Estimated by a model fitted to DFT

## diamond cubic Si, S_Si–Ag_Si center
ML-HSE06 results
binding energy Eb (Ag_Si′ + S_Si^{•} → (Ag_Si-S_Si)^{×}, energy released on pairing): 2.31 eV

## wurtzite AlN, Sn_Al–I_N center
ML-predicted HSE06 results
remark: shallow levels aren't counted
(+3/+1) level relative to the valence band maximum: 2.93 eV

## ferroelectric orthorhombic HfO2, Si_Hf–Mo_Hf center
ML-estimated HSE06 results
binding energy Eb (Mo_Hf^{×} + Si_Hf^{×} → (Mo_Hf-Si_Hf)^{×}, energy released on pairing): 0.14 eV

## β-Ga2O3 [C2/m, monoclinic], Mg_Ga–K_Ga center
surrogate HSE06 results
binding energy Eb (K_Ga′′ + Mg_Ga′ → (K_Ga-Mg_Ga)′′′, energy released on pairing): -0.72 eV

## α-quartz SiO2 [P3221], B on Si's site next to interstitial N
ML-HSE06 results
remark: shallow levels aren't counted
(-1/-2) level relative to the valence band maximum: 5.56 eV

## ordered zinc-blende Si0.5Ge0.5 [F-43m, cubic], interstitial vanadium diffusion, charge state +1
surrogate r2SCAN results
migration barrier: 1.13 eV

## zinc-blende InP [F-43m, cubic], Nb_In–B_In center
ML-HSE06 results
binding energy Eb (B_In^{×} + Nb_In^{••} → (B_In-Nb_In)^{••}, energy released on pairing): 0.01 eV

## HfZrO4 [Pc], Ge on Hf's site next to La on Zr's site, an ordered alloy
ML-estimated HSE06 results
remark: shallow levels aren't counted
acceptor ionization energy (0/-1): 0.98 eV

## corundum (Al2O3), F_i–N_O center
ML-HSE06 results
binding energy Eb (N_O^{×} + F_i′ → (N_O-F_i)′, energy released on pairing): 0.37 eV

## C54 TiSi2 [Fddd, orthorhombic], molybdenum–vacancy pair moving on the silicon sublattice
surrogate r2SCAN results
migration barrier: 1.54 eV

## sinoite (Si2N2O), Sc_Si–P_N center
surrogate HSE06 results
binding energy Eb (Fermi energy at the conduction band edge, energy released on pairing): -0.78 eV

## zinc-blende GaSb [F-43m, cubic], Cr_i–S_Sb center
ML-HSE06 results
binding energy Eb (Fermi energy at the valence band edge, energy released on pairing): 0.03 eV

## 4H-SiC, Te_Si–Ge_Si center
ML-estimated HSE06 results
remark: shallow levels aren't counted
donor ionization energy (+1/0): 0.81 eV

## hexagonal GeO2, Sb_Ge–Mg_Ge center
estimated HSE06 results
remark: shallow levels aren't counted
(+1/0) level relative to the valence band maximum: 1.93 eV

## h-BN [P6_3/mmc, hexagonal], Hf_B–Cd_B center
surrogate HSE06 results
binding energy Eb (Cd_B′ + Hf_B^{×} → (Cd_B-Hf_B)′, energy released on pairing): 0.69 eV

## 2H-WS2, Cu_i–Se_S center
surrogate HSE06 results
remark: shallow levels aren't counted
acceptor ionization energy (0/-1): 1.44 eV

## WSe2 [P63/mmc], Fe migration by the interstitial mechanism, bulk 2H, charge +1
estimated r2SCAN results
migration barrier: 0.86 eV

## diamond (C), C_i–Ga_C center
ML-estimated HSE06 results
remark: shallow levels aren't counted
(+2/+1) level's depth below the conduction band minimum: 4.59 eV

## rutile (TiO2), C_i–C_O center
surrogate HSE06 results
remark: shallow levels aren't counted
(+2/0) level relative to the valence band maximum: 2.7 eV

## tetragonal SrTiO3 [I4/mcm, tetragonal], Te_O–C_O center
surrogate HSE06 results
binding energy Eb (C_O^{×} + Te_O^{×} → (C_O-Te_O)^{×}, energy released on pairing): 0.73 eV

## fluorite CaF2, H_i–Si_Ca center
ML-estimated HSE06 results
remark: shallow levels aren't counted
(+3/+1) level relative to the valence band maximum: 4.15 eV

## diamond-cubic Ge [Fd-3m, cubic], Te_Ge–Ga_Ge center
ML-predicted HSE06 results
binding energy Eb (Fermi energy at the conduction band edge, energy released on pairing): 0.83 eV

## zinc-blende GaAs, Nb_Ga–K_Ga center
estimated HSE06 results
binding energy Eb (K_Ga′′ + Nb_Ga^{•} → (K_Ga-Nb_Ga)′, energy released on pairing): 0.66 eV

## beta-Si3N4 [P63/m], Y on Si's site next to Zr on Si's site
ML-predicted HSE06 results
remark: shallow levels aren't counted
acceptor ionization energy (0/-1): 0.99 eV

## ZrSiO4 [I41/amd], Br on O's site next to Ti on Si's site
ML-HSE06 results
binding energy Eb (Br_O′ + Ti_Si′ → (Br_O-Ti_Si)′′, energy released on pairing): 0.52 eV

## rhombohedral YOF [R-3m, rhombohedral], Sb_i migration, charge state +1
ML-estimated r2SCAN results
migration barrier: 1.47 eV

## tetragonal ZrO2 [P4_2/nmc, tetragonal], C_i migration, charge state -2
surrogate r2SCAN results
migration barrier: 1.66 eV

## zircon-type HfSiO4 [I4_1/amd, tetragonal], Fe_i migration, charge state +2
ML-HSE06 results
migration barrier: 0.67 eV

## cubic BAs [F-43m], Ba on B's site next to Fe on B's site
ML-HSE06 results
remark: shallow levels aren't counted
(+1/0) level relative to the valence band maximum: 0.5 eV

## molybdenite (MoS2) [P6_3/mmc, hexagonal], Re_Mo–Ga_Mo center
estimated HSE06 results
binding energy Eb (Ga_Mo′′ + Re_Mo^{•} → (Ga_Mo-Re_Mo)′, energy released on pairing): 0.89 eV

## wurtzite ZnO, P_O–Mo_Zn center
ML-estimated HSE06 results
binding energy Eb (neutral defects, energy released on pairing): 2.24 eV

## hexagonal La2O3 [P-3m1], Hf on La's site next to Zn on La's site
ML-estimated HSE06 results
binding energy Eb (Hf_La′ + Zn_La′′′ → (Hf_La-Zn_La)′′′′, energy released on pairing): 0.29 eV